Estimated by a model fitted to DFT

| compound | method | remark | work of separation [J/m²] |
|---|---|---|---|
| cubic HfRu(110) grown on cubic Si(100) | ML-r²SCAN+rVV10 | this method failed a lab check: work of separation | 3.23 |
| R-3c LaCuO3(10-14) on Pm-3m Ba3SnO(110) | ML-r²SCAN+rVV10 | - | 1.82 |
| P4/nmm TaMoN(001) on Im-3m Li(110) | ML-r²SCAN+rVV10 | - | 1.58 |
| orthorhombic FeB(210) grown on monoclinic ZrTe3(001) | ML-r²SCAN+rVV10 | - | 0.91 |
| B2 ThTe(110) grown on cubic Fe4N(111) | ML-r²SCAN+rVV10 | - | 2.71 |
| rhombohedral Th3N4(0001) grown on monoclinic PbTi3O7(001) | ML-r²SCAN+rVV10 | - | 2.33 |
| cubic ZrC(100) grown on oP10-CrB4(001) | ML-r²SCAN+rVV10 | - | 3.04 |
| cubic SrHg(100) grown on monoclinic CoGe(001) | ML-r²SCAN+rVV10 | - | 2.28 |
| cubic PmPo(100) grown on NaCl-type ThSe(100) | ML-r²SCAN+rVV10 | - | 0.92 |
| face-centered cubic Pt(100) grown on orthorhombic InGaN2(100) [wurtzite (11-20)] | ML-r²SCAN+rVV10 | this method failed a lab check: work of separation | 2.87 |
| trigonal TiSe2(0001) grown on tetragonal TiAlN2(001) [rock salt (100)] | ML-r²SCAN+rVV10 | - | 1.64 |
| face-centered cubic Ag(110) grown on trigonal BeF2(10-11) | ML-r²SCAN+rVV10 | this method failed a lab check: work of separation | 0.52 |